Approximate values from a learned model for possibly hypothetical materials (not first-principles results).

- Sn(100) on PbF2(111) (fluorite structure): ML-r²SCAN+rVV10 with HSE06 band edges n-type SBH 2.1 eV